# Values estimated by a neural network for materials that may not exist (not simulated directly)

Compound & Method & Remark & ΔEf [eV atom⁻¹] \\
\hline
a-Na13As48Se39 & ML-r2SCAN+rVV10 & a learned potential made the glass & -0.13 \\
a-Zr41In27Se32 & ML-r2SCAN+rVV10 & a learned potential made the glass & -0.71 \\
amorphous Si42Te52S6 & ML-r2SCAN+rVV10 & a learned potential made the glass & 0.00 \\
amorphous Si90Al8B2 oxide & ML-r2SCAN+rVV10 & a learned potential made the glass & -2.97 \\
a-(SiO2)0.765(K2O)0.154(B2O3)0.08 & ML-r2SCAN+rVV10 & a learned potential made the glass & -2.81 \\
a-(WO3)0.579(Ta2O5)0.23(Nb2O5)0.086(PbO)0.105 & ML-r2SCAN+rVV10 & a learned potential made the glass & -2.53 \\
amorphous Hf53Al44Ti3 oxide & ML-r2SCAN+rVV10 & a learned potential made the glass & -3.52 \\
a-(SiO2)0.561(B2O3)0.245(Al2O3)0.194 & ML-r2SCAN+rVV10 & a learned potential made the glass & -2.86 \\
a-(Al2O3)0.77(HfO2)0.23 & ML-r2SCAN+rVV10 & a learned potential made the glass & -3.30 \\
a-(Ta2O5)0.485(TiO2)0.462(Nb2O5)0.054 & ML-r2SCAN+rVV10 & a learned potential made the glass & -3.09 \\
a-(In2O3)0.325(SnO2)0.477(PbO)0.199 & ML-r2SCAN+rVV10 & a learned potential made the glass & -1.77 \\
a-(HfO2)0.589(BaO)0.3(Ta2O5)0.111 & ML-r2SCAN+rVV10 & a learned potential made the glass & -3.52 \\
amorphous Sb34Se36Te11Ga19 & ML-r2SCAN+rVV10 & a learned potential made the glass & -0.27 \\
a-Ge10Sb25Se42S23 & ML-r2SCAN+rVV10 & a learned potential made the glass & -0.19 \\
amorphous Ti60H37N3 at 2.630 g/cm³ & ML-r2SCAN+rVV10 & a learned potential made the glass & -0.19 \\
a-(La2O3)0.307(HfO2)0.379(TiO2)0.314 & ML-r2SCAN+rVV10 & a learned potential made the glass & -3.69 \\